Surrogate-model predictions for possibly hypothetical materials (not first-principles results):

We ran ML-r²SCAN on Li4Ag4In (P-3m1) and found that its incompressibility is 49.2 GPa.
We ran ML-r2SCAN+rVV10 on TlNbS3 (Cmc21) and found that its incompressibility is 35.8 GPa.